Estimated by a model fitted to DFT

formula; functional; remark; work of separation [J/m^2]
Ta(110) covered by Ti₅Si₃(0001); ML-predicted r2SCAN+rVV10; -; 4.25
Ni(001)/fluorite-type SrF₂(110) stack; ML-predicted r2SCAN+rVV10; this method failed a lab check: a work of adhesion's change between two substrates; 0.62
Zr₂Si(101) covered by Ti₂AlN(0001); ML-predicted r2SCAN+rVV10; -; 3.6
TaON(100) covered by PtSn(10-10); ML-predicted r2SCAN+rVV10; this method failed a lab check: work of separation; 0.79